* tetragonal Mg4Cu (P4/nbm), (001) slab: ML-DFT-r2SCAN surface energy per unit area 0.7 J/m2
* V3B2 in contact with ZnTe(110): ML-DFT-r2SCAN interface energy 1.9 J/m2